Estimates for ideal, clean interfaces

* ZrAl₃ (001)/tetragonal HfO₂ (001) junction: ML-estimated r²SCAN+rVV10 (remark: this method failed a lab check: work of separation) ideal work of separation 1.48 J/m²
* RuB₂ (110)/GaGeTe (0001) junction: ML-estimated r²SCAN+rVV10 (remark: this method failed a lab check: work of separation) ideal work of separation 0.5 J/m²
* P-3m1 Ti2O(01-11) on Aem2 Ta3S2(010): ML-estimated r²SCAN+rVV10 ideal work of separation 1.46 J/m²
* PrPt₂ (100)/AuSn (101̄0) junction: ML-estimated r²SCAN+rVV10 ideal work of separation 2.42 J/m²
* TaMoN (001)/PbTe (100) junction: ML-estimated r²SCAN+rVV10 (remark: this method failed a lab check: work of separation) ideal work of separation 0.89 J/m²
* Bi (0001)/Sn (110) junction: ML-estimated r²SCAN+rVV10 ideal work of separation 0.59 J/m²
* Bi₄Se₃ (0001)/AlSb (111)B junction: ML-estimated r²SCAN+rVV10 (remark: this method failed a lab check: work of separation) ideal work of separation 0.48 J/m²
* P42/mnm MgH2(100) on Fm-3m CdF2(110): ML-estimated r²SCAN+rVV10 ideal work of separation 1.59 J/m²
* AuSn (101̄0)/AlInAs₂ (112) [zincblende (110)] junction: ML-estimated r²SCAN+rVV10 (remark: this method failed a lab check: work of separation) ideal work of separation 1.27 J/m²
* cubic C (111)/TaRuSb (110) junction: ML-estimated r²SCAN+rVV10 ideal work of separation 4.26 J/m²
* YGe (001)/VH₂ (110) junction: ML-estimated r²SCAN+rVV10 ideal work of separation 1.9 J/m²
* YZn (111)/Sb (011̄5) junction: ML-estimated r²SCAN+rVV10 ideal work of separation 2.6 J/m²
* TiN (100)/Lu (101̄1) junction: ML-estimated r²SCAN+rVV10 ideal work of separation 2.7 J/m²
* I4/mmm MoSi2(101) on Pnma BaI2(101): ML-estimated r²SCAN+rVV10 (remark: this method failed a lab check: work of separation) ideal work of separation 0.56 J/m²
* CuAl₂ (110)/AsS₂ (100) junction: ML-estimated r²SCAN+rVV10 (remark: this method failed a lab check: work of separation) ideal work of separation 1.28 J/m²
* Sr(111) on TaSi2(10−11) (C40 structure): ML-estimated r²SCAN+rVV10 (remark: this method has passed no lab check, and failed one on pairs that react) ideal work of separation 1.98 J/m²